Machine-learned estimates follow: all values approximate what the named method would give, and none is a calculation or measurement. Some random noise has been added.

At the estimated r2SCAN meta-GGA level, the best-site segregation energy (interface minus semiconductor interior) for substitutional Sn on the Si site placed at the Pt₂Si-on-Si (110) interface (remark: an idealized interface) is about -0.4 eV.
The estimated r2SCAN meta-GGA interfacial segregation energy (energy at the preferred interface site, taking the semiconductor interior as zero) for an interface between a-Dy₀.₉Si₀.₁O₁.₅₅ and SiGe (100) containing one Na atom in an interstitial position (remark: an idealized interface; a learned potential made the glass) is about -3.1 eV.
The estimated r2SCAN meta-GGA prediction for the best-site segregation energy (interface minus semiconductor interior) of the Pd/Si (100) interface with interstitial S (remark: an idealized interface) is about -2.3 eV.
Estimated r2SCAN meta-GGA | the Mo interstitial in the interfacial region of Pd/SiGe (110) (remark: an idealized interface) | dopant segregation energy | -2.4 eV
